Rough figures, taken from calculations and perturbed at random

[approximate HSE06] zinc-blende GaP, substitutional N on the P site adjacent to substitutional N on the P site (NP–NP) (remark: at or just beyond a band edge in HSE06): double acceptor level (-/2-) above Ev = 2.97 eV
[approximate HSE06] zinc-blende AlAs (F-43m, #216), substitutional Be on the Al site adjacent to an As-site vacancy (BeAl–VAs) (remark: the host may rearrange around Be_Al–v_As(-2)): double acceptor level (-/2-) above Ev = 1.93 eV
[approximate HSE06] cubic Sc2O3, substitutional F on the O site adjacent to an O-site vacancy (FO–VO): acceptor level (0/-) above Ev = 5.06 eV
[approximate HSE06] quartz-type GeO2, substitutional Mg on the Ge site (MgGe): double acceptor level (-/2-) above Ev = 2.87 eV